# Values estimated by a neural network (not first-principles results)

Calculations on Sc3BiB (#221) with ML-r²SCAN, quasi-harmonic to first order yield an αV/3 at 300 K (r2SCAN) of 10.1 ×10⁻⁶ K⁻¹.
Calculations on Ni3Si on InAlAs2(110) with ML-DFT-r2SCAN yield an interface energy of 1.23 J/m^2.
Calculations on the (101) facet of LaRuSi3 (#107) with an ML model of the study of adsorption in HSE06 (starting from r²SCAN's structures) yield a HSE06 ΔE_ads(H) of -0.64 eV.
Calculations on Pb diffusing interstitially in Pb2Hf3O8 (#12) (ion charge: 2, path: the easiest) with ML-HSE06 on a learned potential's paths yield a migration barrier of 0.49 eV.
With ML-DFT-r2SCAN, we obtain for TbCoGe2 (#63) a formation enthalpy of -0.64 eV/atom.
Calculations on the (20-21) facet of N2GeC (#194) with ML-DFT-PBEsol yield a γ_surf of 0.24 J/m^2.
Calculations on K3Tl(TeO3)2 (#150) with ML-DFT-r2SCAN (remark: without LO-TO splitting) yield a highest-frequency Γ mode without LO–TO splitting of 767 cm^-1.
With ML-DFT-r2SCAN, we obtain for a-AlCaBOx (Al:Ca:B = 75:16:9) (remark: a learned potential made the glass) a low-frequency dielectric constant of 8.6.
With ML-DFT-r2SCAN, we obtain for a dilute Mn dopant in nickel (Ni) an impurity solution energy relative to its pure element of -0.43 eV.
With ML-DFT-HSE06, we obtain for Ba6Au2As (#44) a predicted energy gap of 0.00 eV.
Calculations on Fm-3m Ba2MgWO6(100) on C2/c Lu2SiO5(11-1) with ML-r²SCAN+rVV10 (remark: this method failed a lab check) yield a work per unit area to separate the interface into two free surfaces of 1.75 J/m^2.
With ML-DFT-r2SCAN, we obtain for CuMg2AlTe4 (I-4) (temperature: 300) a direction-averaged phonon thermal conductivity of the isotopically pure crystal at 300 K from the Boltzmann transport equation with r2SCAN of 8.1 W/mK.
Calculations on a-Si-Y-Sr-O-N (cation ratio Si:Y:Sr = 80:12:8, N/(N+O) = 0.05) with ML-DFT-r2SCAN (remark: a learned potential made the glass) yield a formation energy per atom (ΔEf) of -2.94 eV/atom.
Calculations on amorphous Si47Y44La9 oxynitride with 40% N with ML-DFT-r2SCAN (remark: a learned potential made the glass) yield a predicted gap with tail states of 3.25 eV.
With ML-r²SCAN with HSE06 band edges, we obtain for H in an interstitial position (H_i) in YCuO2 (#166) (remark: further charges may be stable) a (0/−1) charge transition level above the VBM of 2.19 eV.
Calculations on the (001) facet of Cu2Hg3K2S2Cl6 (#15) with ML-DFT-r2SCAN yield a γ_surf of 0.18 J/m^2.